Approximate values from a learned model for possibly hypothetical materials (not first-principles results).

Formula	Method	Remark	Result
interface of PbZrO₃ with PbHfO₃ on a (001) NdScO₃ substrate	an ML model of a dielectric-dependent hybrid + spin-orbit coupling	this method failed a lab check	conduction band offset E_c(PbHfO₃) − E_c(PbZrO₃) -0.10 eV
interface of Sr₀.₅Pb₀.₅Ti₀.₇₅Ge₀.₂₅O₃ with BiAlO₃ on a (001) La₀.₅Bi₀.₅AlO₃ substrate	an ML model of a dielectric-dependent hybrid + spin-orbit coupling	this method failed a lab check	conduction band offset E_c(BiAlO₃) − E_c(Sr₀.₅Pb₀.₅Ti₀.₇₅Ge₀.₂₅O₃) -0.06 eV
interface of β-Al₀.₅Ga₁.₅O₃ with β-Al₁.₂₅Ga₀.₇₅O₃ on a (−201) β-AlIn₀.₂₅Ga₀.₇₅O₃ substrate	an ML model of a dielectric-dependent hybrid + spin-orbit coupling	this method failed a lab check	conduction band offset E_c(β-Al₁.₂₅Ga₀.₇₅O₃) − E_c(β-Al₀.₅Ga₁.₅O₃) 0.70 eV
interface of BiGaO₃ with SrZrO₃ on a (001) CaZr₀.₅Ge₀.₅O₃ substrate	an ML model of a dielectric-dependent hybrid + spin-orbit coupling	this method failed a lab check	conduction band offset E_c(SrZrO₃) − E_c(BiGaO₃) 1.25 eV
interface of β-AlGaO₃ with β-Al₀.₇₅Ga₁.₂₅O₃ on a (−201) β-Al₁.₅Ga₀.₅O₃ substrate	an ML model of a dielectric-dependent hybrid + spin-orbit coupling	this method failed a lab check	conduction band offset E_c(β-Al₀.₇₅Ga₁.₂₅O₃) − E_c(β-AlGaO₃) -0.28 eV
interface of SrZr₀.₇₅Ti₀.₂₅O₃ with PbSn₀.₇₅Ti₀.₂₅O₃ on a (001) BiAl₀.₂₅Sc₀.₇₅O₃ substrate	an ML model of a dielectric-dependent hybrid + spin-orbit coupling	this method failed a lab check	conduction band offset E_c(PbSn₀.₇₅Ti₀.₂₅O₃) − E_c(SrZr₀.₇₅Ti₀.₂₅O₃) -0.47 eV
interface of KNbO₃ with YInO₃ on a (001) PbTiO₃ substrate	an ML model of a dielectric-dependent hybrid + spin-orbit coupling	this method failed a lab check	conduction band offset E_c(YInO₃) − E_c(KNbO₃) 2.08 eV
interface of SrSn₀.₅Ti₀.₅O₃ with KTaO₃ on a (001) AgNbO₃ substrate	an ML model of a dielectric-dependent hybrid + spin-orbit coupling	this method failed a lab check	conduction band offset E_c(KTaO₃) − E_c(SrSn₀.₅Ti₀.₅O₃) -1.41 eV
interface of LaGa₀.₇₅Sc₀.₂₅O₃ with K₀.₅Na₀.₅SbO₃ on a (001) BaSnO₃ substrate	an ML model of a dielectric-dependent hybrid + spin-orbit coupling	this method failed a lab check	conduction band offset E_c(K₀.₅Na₀.₅SbO₃) − E_c(LaGa₀.₇₅Sc₀.₂₅O₃) -4.04 eV
BiGaO3/BaTiO3 on SrTiO3(001)	an ML model of a dielectric-dependent hybrid + spin-orbit coupling	this method failed a lab check	conduction band offset E_c(BaTiO₃) − E_c(BiGaO₃) -0.59 eV
interface of PbHf₀.₂₅Ti₀.₇₅O₃ with LaGa₀.₂₅Sc₀.₇₅O₃ on a (001) SrTiO₃ substrate	an ML model of a dielectric-dependent hybrid + spin-orbit coupling	this method failed a lab check	conduction band offset E_c(LaGa₀.₂₅Sc₀.₇₅O₃) − E_c(PbHf₀.₂₅Ti₀.₇₅O₃) 2.97 eV
interface of BiScO₃ with Ba₀.₅Pb₀.₅HfO₃ on a (001) Y₀.₅Bi₀.₅Sc₀.₅Lu₀.₅O₃ substrate	an ML model of a dielectric-dependent hybrid + spin-orbit coupling	this method failed a lab check	conduction band offset E_c(Ba₀.₅Pb₀.₅HfO₃) − E_c(BiScO₃) 0.32 eV